These calculated values have been blurred a little, so none is exact

Calculations on Si on Zn's site next to a vacancy of O in wurtzite ZnO (P63mc) with approximate DFT-HSE06 (remark: Si_Zn–v_O(+4) may not be converged) yield a (2+/4+) CTL above the VBM of 1.53 eV. Calculations on Al on Hf's site next to Zr on Hf's site in HfO2 (Pca21) with approximate DFT-HSE06 yield a (0/1+) CTL above the VBM of 0.05 eV. With approximate DFT-HSE06, we obtain for La on Hf's site next to Y on Hf's site in HfZrO4 (Pc) (an ordered alloy) (remark: the host may rearrange around La_Hf–Y_Hf(+2); the host may rearrange around La_Hf–Y_Hf(+1)) a (1+/2+) CTL above the VBM of 1.05 eV. With approximate DFT-HSE06, we obtain for a vacancy of O next to a vacancy of O in ZrSiO4 (I41/amd) a (2−/0) CTL above the VBM of 6 eV. Calculations on substitutional Zn on the Al site next to substitutional Cl on the O site in alpha-Al2O3 with approximate DFT-HSE06 yield a (1+/2+) CTL above the VBM of 0.63 eV. With approximate DFT-HSE06, we obtain for Ge on Si's site in alpha-quartz SiO2 (P3221) a (1−/0) CTL above the VBM of 7.21 eV. Calculations on substitutional Sc on the Mg site next to substitutional F on the O site in periclase (MgO) with approximate DFT-HSE06 yield a (1+/2+) CTL above the VBM of 5.9 eV. Calculations on Na in an interstitial position next to a substitutional Au atom in diamond cubic Si with approximate DFT-HSE06 yield a (0/1+) CTL above the VBM of 0.25 eV. Calculations on substitutional Ga on the Sn site next to substitutional Ga on the Sn site in rutile SnO2 (P4_2/mnm, No. 136) with approximate DFT-HSE06 yield a (2−/1−) CTL above the VBM of 1.5 eV. With approximate DFT-HSE06, we obtain for substitutional C on the Si site next to substitutional B on the Si site in β-Si3N4 (P6_3/m, No. 176) a (0/1+) CTL above the VBM of 0.57 eV. With approximate DFT-HSE06, we obtain for a vacant O site next to substitutional Ge on the Zr site in monoclinic ZrO2 a (2−/1−) CTL above the VBM of 4.4 eV. Calculations on Be on Ga's site next to In on Ga's site in beta-Ga2O3 (C2/m) with approximate DFT-HSE06 yield a (0/1+) CTL above the VBM of 0.88 eV. Calculations on substitutional Si on the P site in 3C-GaP with approximate DFT-HSE06 yield a (1−/0) CTL above the VBM of 0.17 eV. With approximate DFT-HSE06, we obtain for a vacant N site next to substitutional Mn on the Ga site in hexagonal GaN a (1+/2+) CTL above the VBM of 0.68 eV. With approximate DFT-HSE06, we obtain for a substitutional P atom next to a substitutional O atom in cubic diamond (C) a (1+/2+) CTL above the VBM of 1.06 eV. Calculations on O in an interstitial position next to substitutional Mg on the Si site in 4H-SiC with approximate DFT-HSE06 yield a (0/1+) CTL above the VBM of 0.25 eV. With approximate DFT-HSE06, we obtain for substitutional N on the O site next to substitutional F on the O site in monoclinic indium gallium zinc oxide InGaZnO4 (P2/m, No. 10) (an ordered alloy) a (1+/3+) CTL above the VBM of 0.2 eV.